{"compound": "HgBe3O4", "space_group": "Pca21", "method": "ML-r2SCAN+rVV10", "shear modulus [GPa]": 86}
{"compound": "intermetallic Mg4Cu", "space_group": "P4/nbm", "method": "ML-r²SCAN", "shear modulus [GPa]": 23.8}
{"compound": "La2YMg6", "space_group": "P6/mmm", "method": "ML-r²SCAN", "shear modulus [GPa]": 23.6}
{"compound": "lanthanum sulfide LaS2", "space_group": "P1", "method": "ML-r²SCAN", "shear modulus [GPa]": 33.1}